CdZn2S3 [P-1], temperature: 300; ML-r2SCAN meta-GGA; mean lattice thermal conductivity with one isotope of each element at 300 K by the Boltzmann equation in r2SCAN 8.9 W/(m K)
Ag3VSeS3 [R3m], at 300 K; ML-r2SCAN+rVV10; isotopically pure lattice thermal conductivity 1.22 W/(m K)
mercury sulfide [P6222]; ML-r2SCAN+rVV10; mean lattice thermal conductivity with one isotope of each element at 300 K by the Boltzmann equation in r2SCAN 1.51 W/(m K)
Au2P2S6 [C2/c], temperature: 300; ML-r2SCAN meta-GGA; mean lattice thermal conductivity with one isotope of each element at 300 K by the Boltzmann equation in r2SCAN 1.22 W/(m K)
Mg2Cd3HgSe6 [Pmn21]; ML-r2SCAN+rVV10; mean lattice thermal conductivity with one isotope of each element at 300 K by the Boltzmann equation in r2SCAN 1.26 W/(m K)
Mg2Al3MoS8 [R-3m]; ML-r2SCAN+rVV10; mean lattice thermal conductivity with one isotope of each element at 300 K by the Boltzmann equation in r2SCAN 11.2 W/(m K)
K3Ba2PuO6 [C2/m], at 300 K; ML-r2SCAN+U; isotopically pure lattice thermal conductivity 2.21 W/(m K)
K4Fe3Pd3O8 [Fddd], at 300 K; ML-r2SCAN meta-GGA; isotopically pure lattice thermal conductivity 2.28 W/(m K)
Ca2P2F [C2/c], at 300 K; ML-r2SCAN meta-GGA; isotopically pure lattice thermal conductivity 3.8 W/(m K)
ordered Hg0.5Cd0.25Zn0.25S [I-42m]; ML-r2SCAN+rVV10; mean lattice thermal conductivity with one isotope of each element at 300 K by the Boltzmann equation in r2SCAN 0.99 W/(m K)
calcium metaantimonate [P-31m], at 300 K; ML-r2SCAN meta-GGA; isotopically pure lattice thermal conductivity 13.2 W/(m K)
Sr2MnTc3PtO14 [Pm], at 300 K; ML-r2SCAN meta-GGA; isotopically pure lattice thermal conductivity 1.91 W/(m K)